Properties predicted by machine learning:

[ML-r²SCAN] Ba3CrPu2O9 (P-3m1): effective mass of holes = 8.5 m_0
[ML-r²SCAN+rVV10] K2BeSnP5 (I-42d): effective mass of holes = 1.22 m_0
[ML-r²SCAN+rVV10, without spin-orbit coupling, averaged at 300 K, over all directions] ordered ZnZr0.75Ti0.25O3 (P-1): average hole effective mass = 2.85 m_0
[ML-r²SCAN+U+rVV10] FrCsTl2Cr2Cl12 (P-1): effective mass of holes = 6.1 m_0
[ML-r²SCAN+U] Ba3AmMo2O9 (Pbca): effective mass of holes = 4.8 m_0
[ML-r²SCAN] LuCoNO (P6_3mc): effective mass of holes = 4.7 m_0
[ML-r²SCAN+rVV10] ordered PrB2O4I0.5Cl0.5 (P-1): effective mass of holes = 1.75 m_0
[ML-r²SCAN+rVV10] BaAu2GeTe2S2 (C2): effective mass of holes = 0.47 m_0
[ML-r²SCAN+rVV10] Ge2SiSb3 (C2/m): effective mass of holes = 0.33 m_0
[ML-r²SCAN+U] Sr2BF8 (C2/m): effective mass of holes = 9.0 m_0
[ML-r²SCAN] Ga2BAsS2 (Cc): effective mass of holes = 0.60 m_0
[ML-r²SCAN+U+rVV10] RbTiF4 (C2/c): effective mass of holes = 20.7 m_0
[ML-r²SCAN+rVV10] C6H10HgO2 (P21/c): effective mass of holes = 3.20 m_0
[ML-r²SCAN] SrY4PClO9 (C2): effective mass of holes = 4.8 m_0
[ML-r²SCAN, without spin-orbit coupling, averaged at 300 K, over all directions] Ta2Tl2Ga2O9 (P4/mcc): average hole effective mass = 1.43 m_0
[ML-r²SCAN] MgVO2 (P21/c): effective mass of holes = 9.0 m_0